Estimated by a model fitted to DFT

formula & system & functional & remark & result \\
\hline
wurtzite BeO & F on O's site next to Ti on Be's site & surrogate HSE06 & - & binding energy of the complex formed via F_O(+1) + Ti_Be(+1) → F_O–Ti_Be(+2) -0.68 eV \\
monoclinic ZrO2 & complex of strontium at the zirconium position and vanadium in an interstitial position & ML-estimated hybrid DFT (HSE06) & shallow levels aren't counted & transition level (3+/+) above Ev 0.64 eV \\